| crystal | space group | system | functional | remark | result |
|---|---|---|---|---|---|
| I4/mmm TiAl3(101) on Fd-3m ZnGa2O4(100) | - | - | ML-r2SCAN+rVV10 | this method failed a lab check | W_sep 3.28 J m⁻² |
| CuAu(101) on a ZrO₂(101) (tetragonal zirconia type) substrate | - | - | ML-r2SCAN+rVV10 with HSE06 band edges | - | barrier height Φ_Bn 1.83 eV |
| trigonal HfNiAuIn | P3̄m1 | - | ML-r2SCAN meta-GGA | - | free-carrier plasma frequency 3.64 eV |
| tetragonal RbCrF₄ | P4/n | - | ML-r2SCAN+U and HSE06 | - | static ε_r 6.26 |
| melt-quenched amorphous (Ge₀.₆₇Hf₀.₃₃)O₂ | - | - | ML-r2SCAN+rVV10 | a learned potential made the glass | formation energy -2.35 eV/atom |
| AlCd on HfO₂, with 2 O/nm² at the interface | - | - | ML-r2SCAN meta-GGA | a learned potential made the glass | work of adhesion W_ad for rigid separation 2.54 J m⁻² |
| AlPO₄(101̄0)/GaAs(110) heterojunction | - | - | ML-r2SCAN+rVV10 with HSE06 band edges | - | valence band offset of AlPO₄ with respect to GaAs -5.46 eV |
| orthorhombic Sc₁₂Co₅In(100) | Immm | - | ML-r2SCAN meta-GGA | - | vacuum work function 2.98 eV |
| crystalline V3WN4 on amorphous Al2O3 | - | - | ML-r2SCAN meta-GGA | a learned potential made the glass; this method failed a lab check | eWF 3.74 eV |
| Sn | I41/amd | dilute Si solute | ML-r2SCAN meta-GGA | - | solution energy relative to the elemental solute 0.95 eV |
| ZrNi₃(101̄0) contact to Ga₂S₃(010) | - | - | ML-r2SCAN+rVV10 with HSE06 band edges | this method failed a lab check | barrier height Φ_Bn 1.26 eV |
| Si0.53125Ge0.46875/Ge0.9375Sn0.0625 on Si0.625Ge0.375(001) | - | - | ML-HSE06 with spin–orbit coupling | this method failed a lab check | valence band offset of Si₀.₅₃₁₂₅Ge₀.₄₆₈₇₅ with respect to Ge₀.₉₃₇₅Sn₀.₀₆₂₅ -0.71 eV |